| Formula | Method | Remark | Refractive index at 633 nm |
|---|---|---|---|
| amorphous 81TiO$_{2}$·19ZrO$_{2}$ | ML-r2SCAN with HSE06's shift | a learned potential made the glass; this method failed a lab check | 2.396 |
| amorphous Au67La20Nb8Ta5 oxide | ML-r2SCAN with HSE06's shift | a learned potential made the glass; this method failed a lab check | 2.178 |
| amorphous Ga96Mo4 oxide | ML-r2SCAN with HSE06's shift | a learned potential made the glass; this method failed a lab check | 1.905 |
| amorphous Si$_{51}$C$_{17}$N$_{22}$H$_{10}$ (mass density 2.643 g cm⁻³) | ML-r2SCAN with HSE06's shift | a learned potential made the glass; this method failed a lab check | 2.81 |